EuPd$_{3}$Si in Pm-3m, (111) facet
functional: ML-r2SCAN+rVV10
surface energy: 1.42 J/m²

Tl$_{6}$Bi$_{3}$Se in C2/m, (131) facet
functional: ML-r2SCAN+rVV10
surface energy: 0.36 J/m²

LiTb$_{2}$Zn$_{13}$Ge$_{2}$Ir$_{2}$ in P-1, (131) facet
functional: ML-r2SCAN+rVV10
surface energy: 1.35 J/m²

TbOsMn in P3m1, (10-12) facet
functional: ML-r²SCAN
surface energy: 1.65 J/m²

Cd2InBi5 in Cm, (22-1) surface
functional: ML-r2SCAN+rVV10
surface energy: 0.46 J/m²

Ac$_{3}$BiSc$_{2}$S$_{6}$ in Cmc2$_{1}$, (010) facet
functional: ML-r2SCAN+rVV10
surface energy: 0.79 J/m²

Y$_{2}$AuIn$_{3}$ in Pmm2, (103) facet
functional: ML-PBEsol
surface energy: 1.00 J/m²

LaGa3 in Pm-3m, (111) surface
functional: ML-LDA
surface energy: 0.90 J/m²

Na$_{3}$AgCd$_{2}$Bi$_{2}$N in Immm, (015) facet
functional: ML-r²SCAN
surface energy: 0.40 J/m²

Nd$_{2}$TiVO$_{6}$ in P2$_{1}$/c, (201) facet
functional: ML-r²SCAN
surface energy: 1.47 J/m²

LiCu6Al3 in P21/m, (11-1) surface
functional: ML-r²SCAN
surface energy: 1.35 J/m²

Bi2Si3O9 in P63/m, (10-11) surface
functional: ML-r²SCAN
surface energy: 0.86 J/m²